Compound & Symmetry & Functional & Mean electron mass [electron masses] \\
\hline
Cs2ZnTe2 & P-4m2 & ML-r2SCAN+rVV10 & 0.27 \\
Bi2H3I3O3 & P-1, #2 & ML-r2SCAN+rVV10 & 0.7 \\
AlVSi7O18 & P1, #1 & ML-r2SCAN+rVV10 & 32 \\
Rb3Sr2PuCuO7 & C2/m, #12 & ML-r2SCAN+U & 15 \\
Mg4SiSnSe6S & P2_1/c, #14 & ML-r2SCAN+rVV10 & 0.6 \\
C16H15NO3 & P-1, #2 & ML-r2SCAN+rVV10 & 7 \\
Ba3Mn2ZrO9 & P6_3/mmc, #194 & ML-r2SCAN+U & 8 \\
ScNb3Se18 & P-43m, #215 & ML-r2SCAN+rVV10 & 1.6 \\